Estimates for ideal, clean interfaces

Q: What does surrogate r²SCAN+rVV10 give for ZrGe(110) (Pnma) on MoB2(10-14) (R-3m)?
A: The work per unit area to separate the interface into two free surfaces is 2.7 J m⁻².

Q: What does surrogate r²SCAN+rVV10 give for HfW2(100) (Fd-3m) on GaP(100) (F-43m) (remark: this method failed a lab check: work of separation)?
A: The work per unit area to separate the interface into two free surfaces is 4.58 J m⁻².